Crystal; Functional; Remark; Young's modulus E [GPa]
non-crystalline Fe₅As₄₈Te₂₀Se₂₇ (at.%); ML-r2SCAN+rVV10; a learned potential made the glass; 19.3